Machine-learning estimates, not calculations

P-6m2 WC(11-20) on P-3c1 Mg4Ta2O9(0001) by surrogate r2SCAN+rVV10 (remark: this method failed a lab check: work of separation) -> work of separation 1.51 J/m²
Zr (10-10)/Ti (0001) junction by surrogate r2SCAN+rVV10 -> work of separation 3.85 J/m²
Ru (10-10)/MgB2 (10-11) junction by surrogate r2SCAN+rVV10 -> work of separation 4.12 J/m²
Nb3Au (110)/ZrGe2 (010) junction by surrogate r2SCAN+rVV10 -> work of separation 3.87 J/m²
Fm-3m YH2(110) on Fm-3m NiSi2(111) by surrogate r2SCAN+rVV10 -> work of separation 1.97 J/m²
ZrMo2 (111)/Lu (0001) junction by surrogate r2SCAN+rVV10 -> work of separation 4 J/m²
Pm-3m TiRu(100) on I-42d SiO2(100) by surrogate r2SCAN+rVV10 (remark: this method failed a lab check: work of separation) -> work of separation 3.03 J/m²
V3Sb (110)/BaGeF6 (01-12) junction by surrogate r2SCAN+rVV10 (remark: this method failed a lab check: work of separation) -> work of separation 1.58 J/m²
CdF2 (111)/Rh (111) interface by surrogate r2SCAN+rVV10 (remark: this method failed a lab check: a work of adhesion's change between two substrates) -> work of separation 0.98 J/m²
P42/mnm MoO2(100) on F-43m AgI(110) by surrogate r2SCAN+rVV10 (remark: this method failed a lab check: work of separation) -> work of separation 0.21 J/m²
Li2O (111)/BP (111)B junction by surrogate r2SCAN+rVV10 -> work of separation 1.31 J/m²
Ag(001) on NaCl(110) (rock salt structure) by surrogate r2SCAN+rVV10 (remark: this method failed a lab check: a work of adhesion's change between two substrates) -> work of separation 0.5 J/m²